Properties predicted by machine learning for materials that may not exist (not first-principles results).

With ML-r2SCAN, we obtain for non-crystalline HfZrWON (19.1 at.% Hf, 9 at.% Zr, 7.9 at.% W, 31.3 at.% O and 32.6 at.% N) (remark: a learned potential made the glass) a static relative permittivity of 25.0.